{"formula": "MgF2(100) on a ZnO(10-10) substrate", "xc": "ML-r2SCAN+rVV10 with HSE06 band edges", "valence offset (film less substrate) [eV]": -3.68}
{"formula": "amorphous SiO2/HfO2 stack with an oxide layer whose cations are 50% germanium and 50% thallium at a combined areal density of 10.9×10¹⁴ cm⁻²", "xc": "ML-DFT (r2SCAN)", "remark": "a learned potential made the glass; this method failed a lab check; the HfO2 is largely crystalline", "threshold shift [V]": -0.807}
{"formula": "Mg4Mn3Cu2O9", "sg": "#164", "xc": "ML-r2SCAN+U", "remark": "without LO-TO splitting", "highest zone-center phonon [cm-1]": 636}
{"formula": "non-crystalline Ni0.44Ga0.2Fe0.15B0.21", "xc": "ML-DFT (r2SCAN)", "remark": "a learned potential made the glass", "formation energy [eV/atom]": -0.14}
{"formula": "CuGaTeS", "sg": "#9", "case": "S-on-Te antisite defect, in the growth that favours it most", "xc": "ML-r2SCAN with HSE06 band edges", "remark": "further charges may be stable", "formation energy with Fermi level in mid gap [eV]": 0.11}
{"formula": "glassy Ge0.2Te0.58Se0.18S0.04", "xc": "ML-r2SCAN+rVV10", "remark": "a learned potential made the glass", "Young's modulus [GPa]": 18.1}
{"formula": "CrB2–GaN(0001) interface", "xc": "ML-r2SCAN with HSE06 band edges", "remark": "this method failed a lab check", "electron barrier [eV]": 1.26}
{"formula": "CaCd14Se12O3", "sg": "#57", "case": "neutral Se vacancy, Se-rich", "xc": "ML-r2SCAN+rVV10", "formation energy [eV]": 2.27}
{"formula": "Cu(001) in contact with BaF2(110)", "xc": "ML-r2SCAN+rVV10 with HSE06 band edges", "electron barrier [eV]": 3.67}
{"formula": "W6PoSe5S6", "sg": "#12", "case": "W-on-Po antisite defect", "xc": "ML-hybrid DFT (HSE06)", "remark": "further charges may be stable", "transition level above valence band (+1/0) [eV]": 0.56}
{"formula": "non-crystalline Hf0.66P0.34 (density 2.487 g/cm³)", "xc": "ML-r2SCAN+rVV10", "remark": "a learned potential made the glass", "Young's modulus [GPa]": 159}
{"formula": "Sr2YRhO6 (211) surface", "sg": "#225", "xc": "ML-DFT (r2SCAN)", "work function [eV]": 4.54}
{"formula": "Ru3Ag", "sg": "#2", "xc": "ML-DFT (r2SCAN)", "plasma frequency [eV]": 4.99}
{"formula": "Y2BAgGa4", "sg": "#38", "xc": "ML-DFT (r2SCAN)", "plasma frequency [eV]": 3.26}
{"formula": "Mg2AlTaO6", "sg": "Fm-3m", "xc": "ML-r2SCAN+rVV10", "predicted band gap [eV]": 3.88}
{"formula": "Pt8Ag2Bi", "sg": "#12", "xc": "ML-DFT (r2SCAN)", "plasma frequency [eV]": 3.20}